Estimates from a network trained on simulations for materials that may not exist (not calculations).

[ML-HSE06 with spin–orbit coupling] GaSb/GaAs heterostructure, coherently strained to (001)-oriented InP (remark: this method failed a lab check): conduction-band edge of GaAs above that of GaSb = -0.64 eV
[ML-HSE06 with spin–orbit coupling] InP/GaSb0.6875As0.3125 heterostructure, coherently strained to (110)-oriented InP (remark: this method failed a lab check): conduction-band edge of GaAs0.3125Sb0.6875 above that of InP = 0.30 eV
[ML-HSE06 with spin–orbit coupling] Ge0.1875Si0.8125/Ti heterostructure, coherently strained to (001)-oriented Si0.5Ge0.5 (remark: this method failed a lab check): conduction-band edge of Ti above that of Si0.8125Ge0.1875 = 0.45 eV
[ML-HSE06 with spin–orbit coupling] GaAs/In0.1875Ga0.8125As0.25P0.75 heterostructure, coherently strained to (001)-oriented GaSb (remark: this method failed a lab check): conduction-band edge of In0.1875Ga0.8125As0.25P0.75 above that of GaAs = 0.25 eV
[ML-HSE06 with spin–orbit coupling] Ga0.1875Al0.8125As/GaP0.0625As0.9375 heterostructure, coherently strained to (110)-oriented In0.8125Ga0.1875P (remark: this method failed a lab check): conduction-band edge of GaAs0.9375P0.0625 above that of Al0.8125Ga0.1875As = -0.59 eV
[ML-HSE06 with spin–orbit coupling] In0.375Ga0.625As0.8125Sb0.1875/In0.3125Al0.6875As0.9375P0.0625 heterostructure, coherently strained to (001)-oriented InP (remark: this method failed a lab check): conduction-band edge of In0.3125Al0.6875As0.9375P0.0625 above that of In0.375Ga0.625As0.8125Sb0.1875 = 0.73 eV
[ML-HSE06 with spin–orbit coupling] Ga0.0625Al0.9375P/Ga0.5In0.5As heterostructure, coherently strained to (110)-oriented InP (remark: this method failed a lab check): conduction-band edge of In0.5Ga0.5As above that of Al0.9375Ga0.0625P = -0.28 eV
[ML-HSE06 with spin–orbit coupling] Ga0.5625Al0.4375As/Ga0.3125In0.6875P heterostructure, coherently strained to (001)-oriented GaAs (remark: this method failed a lab check): conduction-band edge of In0.6875Ga0.3125P above that of Al0.4375Ga0.5625As = -0.41 eV
[ML-HSE06 with spin–orbit coupling] Hg0.4375Cd0.5625Se0.8125Te0.1875/In0.3125Al0.6875As0.75Sb0.25 heterostructure, coherently strained to (110)-oriented Al0.375Ga0.625Sb (remark: this method failed a lab check): conduction-band edge of In0.3125Al0.6875As0.75Sb0.25 above that of Hg0.4375Cd0.5625Se0.8125Te0.1875 = 0.78 eV
[ML-HSE06 with spin–orbit coupling] ZnSe/Al0.3125In0.6875P heterostructure, coherently strained to (001)-oriented In0.3125Al0.6875P (remark: this method failed a lab check): conduction-band edge of In0.6875Al0.3125P above that of ZnSe = 0.13 eV
[ML-HSE06 with spin–orbit coupling] InP/In0.875Al0.125As0.875P0.125 heterostructure, coherently strained to (001)-oriented GaSb (remark: this method failed a lab check): conduction-band edge of In0.875Al0.125As0.875P0.125 above that of InP = -0.24 eV
[ML-HSE06 with spin–orbit coupling] Zn0.5Cd0.5S0.375Se0.625/Ga0.3125In0.6875P heterostructure, coherently strained to (001)-oriented GaAs (remark: this method failed a lab check): conduction-band edge of In0.6875Ga0.3125P above that of Zn0.5Cd0.5S0.375Se0.625 = 0.24 eV
[ML-HSE06 with spin–orbit coupling] Ga0.6875In0.3125As/Cd0.9375Hg0.0625S heterostructure, coherently strained to (001)-oriented GaAs (remark: this method failed a lab check): conduction-band edge of Hg0.0625Cd0.9375S above that of In0.3125Ga0.6875As = -0.33 eV
[ML-HSE06 with spin–orbit coupling] In0.25Ga0.75As0.0625P0.9375/Si0.875Ge0.03125Sn0.09375 heterostructure, coherently strained to (001)-oriented GaAs (remark: this method failed a lab check): conduction-band edge of Si0.875Ge0.03125Sn0.09375 above that of In0.25Ga0.75As0.0625P0.9375 = -0.58 eV
[ML-HSE06 with spin–orbit coupling] Al0.0625Ga0.9375As0.8125P0.1875/AlAs heterostructure, coherently strained to (001)-oriented GaAs (remark: this method failed a lab check): conduction-band edge of AlAs above that of Al0.0625Ga0.9375As0.8125P0.1875 = -0.05 eV
[ML-HSE06 with spin–orbit coupling] Ga0.9375In0.0625As/InAs heterostructure, coherently strained to (001)-oriented In0.275Al0.725As (remark: this method failed a lab check): conduction-band edge of InAs above that of In0.0625Ga0.9375As = -0.41 eV
[ML-HSE06 with spin–orbit coupling] In0.375Al0.625As0.75Sb0.25/Al0.9375Ga0.0625As0.0625P0.9375 on InP(110) (remark: this method failed a lab check): conduction-band edge of Al0.9375Ga0.0625As0.0625P0.9375 above that of In0.375Al0.625As0.75Sb0.25 = -0.41 eV
[ML-HSE06 with spin–orbit coupling] In0.75Ga0.25As0.5625P0.4375/Si0.96875Sn0.03125 on InP(001) (remark: this method failed a lab check): conduction-band edge of Si0.96875Sn0.03125 above that of In0.75Ga0.25As0.5625P0.4375 = -0.20 eV
[ML-HSE06 with spin–orbit coupling] Ga0.5Al0.5Sb/In0.25Al0.5625Ga0.1875As0.4375Sb0.5625 heterostructure, coherently strained to (001)-oriented GaSb (remark: this method failed a lab check): conduction-band edge of In0.25Al0.5625Ga0.1875As0.4375Sb0.5625 above that of Al0.5Ga0.5Sb = -0.32 eV
[ML-HSE06 with spin–orbit coupling] Al0.5In0.5P/Al0.8125In0.1875As heterostructure, coherently strained to (001)-oriented InP (remark: this method failed a lab check): conduction-band edge of In0.1875Al0.8125As above that of In0.5Al0.5P = 0.16 eV
[ML-HSE06 with spin–orbit coupling] Ga0.6875Al0.3125As/GaP heterostructure, coherently strained to (001)-oriented GaAs (remark: this method failed a lab check): conduction-band edge of GaP above that of Al0.3125Ga0.6875As = -0.22 eV
[ML-HSE06 with spin–orbit coupling] Ga0.3125In0.6875As/In0.6875Ga0.3125As0.5P0.5 heterostructure, coherently strained to (001)-oriented InP (remark: this method failed a lab check): conduction-band edge of In0.6875Ga0.3125As0.5P0.5 above that of In0.6875Ga0.3125As = 0.25 eV
[ML-HSE06 with spin–orbit coupling] ZnTe0.1875Se0.8125/Al0.125In0.875P heterostructure, coherently strained to (001)-oriented GaAs (remark: this method failed a lab check): conduction-band edge of In0.875Al0.125P above that of ZnSe0.8125Te0.1875 = -0.16 eV
[ML-HSE06 with spin–orbit coupling] Ga0.1875In0.8125P/In0.5625Ga0.4375As0.5625P0.4375 heterostructure, coherently strained to (001)-oriented GaAs (remark: this method failed a lab check): conduction-band edge of In0.5625Ga0.4375As0.5625P0.4375 above that of In0.8125Ga0.1875P = -0.10 eV